## orthorhombic La2Zn2Mg in Cmmm, no. 65
ML-r2SCAN results
interband ε2 (5 eV): 5.91

## langasite-type La3Ga5HfO14
ML-r2SCAN results
vibrational free energy (50 K): 63.2 meV/atom

## tetragonal MgZn4Se5 in I-4, no. 82, at T = 300 K
ML-r²SCAN+rVV10 results
median speed (heat carriers): 2.32 km/s

## cubic Ba6PtO8 in Fm-3m, no. 225
ML-r²SCAN shifted to the HSE06 gap results
onset of direct absorption at 1 per μm: 3.42 eV

## hexagonal InAl3 in P63/mmc, no. 194
ML-r2SCAN results
remark: probably metallic, and in good metals electrons carry most of the heat
minimum lattice thermal conductivity: 0.689 W/(m K)

## cubic Mn8TeS7 in F-43m, no. 216, sulfur-on-manganese antisite, optimal growth conditions for forming the defect
ML-r²SCAN with HSE06 band edges results
remark: further charges may be stable
formation energy with Fermi level at valence band top (charge -1): 3.71 eV

## Pt2MnAl in P4/mmm
ML-r2SCAN results
interband ε2 (0.75 eV): 37.9

## Sr2TaAs3 in Cmce
ML-r²SCAN+rVV10 results
electron mass (along c): 0.52 m_e

## trigonal Hf3Zr3InSb2 in P-3m1, no. 164
ML-r²SCAN+rVV10 results
sunlight absorbed by an opaque piece: 45.4 %

## monoclinic NiPd8Al2 in C2/m, no. 12
ML-r2SCAN results
permittivity at 633 nm (ε2): 20.5

## trigonal Ba3CaSb2O9 in P-3m1, no. 164
ML-r2SCAN results
electron density of states mass: 0.31 m_e

## AlInP2(112) (P-4m2) [zincblende (110)]/WSe2(0001) (P63/mmc) interface, fit 2
ML-r²SCAN+rVV10 results
interface dipole: 0.08 eV